Approximate values from a learned model for possibly hypothetical materials

[ML-HSE06 hybrid DFT] Li2TiF6 (P-31c), (0001) surface, from the bulk band edges: ionization potential = 11.48 eV
[ML-r²SCAN+rVV10 with HSE06 band edges] Ti(0001) on MgWO4(010) (wolframite structure): electron barrier = 0.58 eV
[ML-r²SCAN with hybrid band edges] amorphous Ga0.7Hf0.3O1.65 on SiGe3 (remark: a learned potential made the glass; this method failed a lab check): electron barrier = 0.81 eV
[ML-r2SCAN meta-GGA] NbSi2 on AlP(001): interface energy = 1.67 J/m²
[ML-r2SCAN meta-GGA] HfF2 (I41/amd), neutral Hf vacancy, Hf-rich: formation energy = 1.30 eV
[ML-HSE06 hybrid DFT] PaLaN2Te(100) slab (I4mm), from the bulk band edges: ionization potential = 4.18 eV
[ML-r2SCAN meta-GGA] PrHfF7 (P21): electronic permittivity by r2SCAN = 2.17
[ML-r2SCAN meta-GGA] Rh3Te2/6H-SiC(0001) stack: interface energy = 0.69 J/m²
[ML-r²SCAN+rVV10] ScAc7Si7GeS24 (R-3): predicted band gap = 2.31 eV
[ML-r2SCAN meta-GGA] Ni3Ta deposited on HfO2 (remark: a learned potential made the glass): unrelaxed work of separation = 2.39 J/m²
[ML-r2SCAN meta-GGA] wurtzite-stannite SnMgCu2S4: shear modulus = 26.0 GPa
[ML-r²SCAN+rVV10] Ga(010)/B-terminated W2B(001) interface (remark: this method failed a lab check): work of separation = 2.55 J/m²
[ML-r2SCAN meta-GGA] Ga8In4Zn31Al5Ca4 (P-1): bulk modulus = 71 GPa
[ML-r2SCAN meta-GGA] PbKRbF6(10-12) slab (P-31c): surface energy = 0.22 J/m²
[ML-r²SCAN+rVV10] Zr(0001)/Sr-terminated SrHfO3(010) interface (remark: this method failed a lab check): work of separation = 1.53 J/m²
[ML-r²SCAN+rVV10] ordered CaSe0.75S0.25 (Pm-3m): mean electron effective mass = 0.42 electron masses